Properties predicted by machine learning (not first-principles results):

| formula | symmetry | functional | smallest eigenvalue of the unscreened plasma frequency tensor [eV] |
|---|---|---|---|
| orthorhombic Sc8B2H3F3 | Pmm2 | ML-r2SCAN+rVV10 | 1.23 |
| Sc2SnBi5 | Cmmm | ML-r2SCAN+rVV10 | 5.01 |